A fitted model's guesses for materials that may not exist (not first-principles results)

When the neutral V_Ag defect in tetragonal Ti2Ag5 (space group I4/mmm, tetragonal) (in the silver-rich limit) is calculated with ML-DFT-r2SCAN, the defect formation energy is 1.01 eV.

When O migration by the vacancy mechanism in Sr3FeSe4O12 (space group R-3) (path: the easiest) is calculated with ML-r2SCAN on a learned potential's paths, the activation energy for migration is 0.62 eV.

We ran ML-DFT-PBEsol on tetragonal RuIr2Cu (101) (space group P4/mmm, tetragonal) and found that its surface formation energy is 2.66 J/m².

We ran ML-r2SCAN+rVV10 with HSE06 band edges on Fd-3m NdPt2(110) on Fm-3m CaO(100) (remark: this method failed a lab check; 4f levels left out) and found that its n-type Schottky barrier is 1.85 eV.

We ran ML-r2SCAN with HSE06 band edges on a vanadium-on-Hf substitution in tetragonal Zr3HfO8 (space group I-42m, tetragonal) (remark: further charges may be stable) and found that its (1+/0) level relative to the valence band maximum is 2.74 eV.

We ran ML-r2SCAN+rVV10 with HSE06 band edges on I4_1/amd NbBO4(110) contacted by C2/m NbSb2(10-1) (remark: this method failed a lab check) and found that its n-type Schottky barrier is 0.60 eV.

We ran ML-r2SCAN+rVV10 on amorphous Al2O3-Bi2O3-Ga2O3-ZrO2 (molar ratio 62.3:18.9:7.5:11.3) (remark: a learned potential made the glass) and found that its formation energy per atom (E_form) is -2.78 eV per atom.

We ran ML-r2SCAN+rVV10 on triclinic C8H9BrF3NO (01-1) (space group P1, triclinic) and found that its surface formation energy is 0.12 J/m².